Output of a DFT surrogate for known or invented materials

Compound	Space group	Case	Method	90% thermal conductivity accumulation frequency [cm⁻¹]
bismuth tellurochloride (BiTeCl)	Pnma	T = 300 K	ML-r²SCAN+rVV10	83
MgBa₂S₃	Cc	T = 300 K	ML-r²SCAN+rVV10	101
MnBa₂H₆	Fm3̄m	T = 300 K	ML-r²SCAN	93
MgY₂S₃O	Pna2₁	T = 300 K	ML-r²SCAN	186
Fe₄CaMgO₈	C2/m	T = 300 K	ML-r²SCAN+U	189
BaLa₂S₄	I4̄2d	T = 300 K	ML-r²SCAN	109
GaF3	R-3c	at 300 K	ML-r²SCAN	224
Ag2MgSiTe4	I-4	at 300 K	ML-r²SCAN+rVV10	70.6
Al₆B₅O₁₅H₃	P6₃/m	T = 300 K	ML-r²SCAN	245
ordered ZnGe₀.₅Si₀.₅P₂	I4̄	T = 300 K	ML-r²SCAN	96
bismuth oxyiodide (BiOI)	P4/nmm	T = 300 K	ML-r²SCAN	222
AlInCa₂O₅	Cmc2₁	T = 300 K	ML-r²SCAN	259